Surrogate-model predictions

ML-predicted HSE06 hybrid DFT gives a pair made of P replacing Si and the Fe interstitial in β-carborundum (remark: shallow levels aren't counted) an E(2+/1+) - E_VBM of 1.43 eV.